Surrogate-model predictions

- monoclinic HfO2 in P21/c, Sc substituting for Hf immediately neighbouring an interstitial Cr atom: surrogate HSE06 neutral complex dissociation energy 3.75 eV
- 4H-SiC in P63mc, interstitial N adjacent to substitutional Mg on the Si site: estimated HSE06 binding energy (positive if they attract) (Mg_Si(-2) + N_i(0) → Mg_Si–N_i(-2)) 0.53 eV
- wurtzite GaN, interstitial F immediately neighbouring a single Sb atom replacing Ga: ML-HSE06 energy lowering upon pairing, Sb_Ga(+2) + F_i(-1) → Sb_Ga–F_i(+1) 1.06 eV
- β-Si3N4, Na on Si's site next to Si on N's site: surrogate HSE06 energy lowering upon pairing, Na_Si(+1) + Si_N(+2) → Na_Si–Si_N(+3) 7.59 eV
- cubic BN, C_B-Zr_B pair: surrogate HSE06 binding energy (Fermi level at mid-gap) -0.38 eV
- wurtzite BeO, complex of a fluorine atom occupying an oxygen site and magnesium in place of one beryllium atom: ML-HSE06 neutral binding energy 0.93 eV
- tetragonal rutile SnO2, Br on O's site next to Na on Sn's site: ML-estimated HSE06 binding energy evaluated at mid-gap 2.42 eV
- α-Al2O3, one Cu atom in an interstitial position directly beside C on the Al sublattice: ML-HSE06 fixed-charge binding energy for C_Al(-3) + Cu_i(+1) → C_Al–Cu_i(-2) 4.01 eV
- zinc-blende SiGe in F-43m, S on Ge's site next to a vacancy of Ge, an ordered alloy: estimated HSE06 binding energy (positive if they attract) (between neutral defects) 2.02 eV
- anatase TiO2, nearest-neighbor pair of Y on the Ti site and a Se atom occupying an O site: surrogate HSE06 binding energy (positive if they attract) (Se_O(+6) + Y_Ti(-1) → Se_O–Y_Ti(+5)) 0.69 eV
- alpha-quartz SiO2, complex of As substituting for Si and an extra, interstitial Li atom: surrogate HSE06 binding energy (positive if they attract) (As_Si(-1) + Li_i(+1) → As_Si–Li_i(0)) 1.79 eV
- wurtzite ZnO in P63mc, extra N atom between lattice sites next to substitutional In on the Zn site: surrogate HSE06 binding energy when E_F lies at the valence band's top -1.07 eV
- crystalline InGaZnO4, with Ga and Zn ordered in rows, complex of W at a Ga site and substitutional Zr on the In sublattice: estimated HSE06 complex binding energy with E_F at mid-gap -0.62 eV
- HfZrO4 in Pc, B-on-Hf substitution and the F interstitial on neighbouring sites, an ordered alloy: ML-predicted HSE06 binding energy (attraction positive) for B_Hf(-1) + F_i(-1) → B_Hf–F_i(-2) 0.52 eV
- cubic ZnTe, Na at a site normally held by Zn as a nearest neighbour of Ge at a site normally held by Zn: ML-estimated HSE06 binding energy (positive if they attract) (Ge_Zn(0) + Na_Zn(-1) → Ge_Zn–Na_Zn(-1)) 0.16 eV
- β-Ga2O3 in C2/m, La_Ga-Ga_i pair: surrogate HSE06 binding energy of the neutral pair 0.27 eV
- diamond, 1NN complex of one Te atom in place of a host C atom with a single S atom replacing C: ML-predicted HSE06 complex binding energy for total charge +2 0.65 eV
- monoclinic ZrO2 in P21/c, Ga on O's site next to Sr on Zr's site: ML-estimated HSE06 binding energy (positive if they attract) (between neutral defects) 4.52 eV
- zinc-blende GaP, nearest-neighbor pair of an extra, interstitial beryllium atom and tellurium at a phosphorus site: ML-estimated HSE06 binding energy (positive if they attract) (Te_P(+1) + Be_i(0) → Te_P–Be_i(+1)) 0.26 eV
- zinc-blende GaAs, F interstitial beside K at a Ga site: ML-estimated HSE06 fixed-charge binding energy (q = -3) -0.02 eV
- zinc-blende CdTe, Ge_Cd-F_i complex: estimated HSE06 binding energy in the neutral charge state 0.91 eV
- orthorhombic Si2N2O, nearest-neighbor pair of substitutional Y on the Si sublattice and substitutional B on the Si sublattice: ML-HSE06 binding energy (positive if they attract) (between neutral defects) 1.37 eV
- silicon, extra Fe atom between lattice sites paired with an interstitial Cr atom at nearest-neighbour distance: ML-estimated HSE06 reaction energy gain for Cr_i(+1) + Fe_i(+1) → Cr_i–Fe_i(+2) 0.14 eV
- cubic InP in F-43m, complex of B substituting for In and one Cu atom in place of a host In atom at nearest-neighbour separation: surrogate HSE06 defect-pair binding energy for B_In(0) + Cu_In(-2) → B_In–Cu_In(-2) -0.03 eV
- germanium, nearest-neighbor pair of W at a Ge site and a W_Ge substitution: ML-HSE06 neutral complex dissociation energy 0.88 eV
- cuprite Cu2O, Al on Cu's site next to Na on Cu's site: estimated HSE06 complex binding energy for total charge 0 0.09 eV
- rhombohedral LaAlO3, Ag_Al substitutional defect adjacent to W on the La sublattice: surrogate HSE06 pair binding energy at total charge +1 1.43 eV
- 2H-WSe2 in P63/mmc, complex of the Ge-on-W substitution and substitutional Nb on the W site at nearest-neighbour separation: estimated HSE06 complex binding energy with E_F at the valence band's top -0.02 eV
- zinc-blende AlAs, Si at a site normally held by Al next to a single Na interstitial: ML-predicted HSE06 E_B (neutral) 0.12 eV
- fluorite CeO2, 1NN complex of the V_O defect with the K-on-Ce substitution: ML-HSE06 reaction energy gain for K_Ce(-3) + v_O(+2) → K_Ce–v_O(-1) 1.47 eV
- alpha-CaF2, I-on-F substitution and Li on the Ca sublattice side by side: ML-predicted HSE06 pair binding energy for a Fermi level at the conduction band's bottom 0.72 eV
- wurtzite AlN, As-on-N substitution and one C atom in place of a host N atom side by side: estimated HSE06 binding energy of the 0 complex 0.74 eV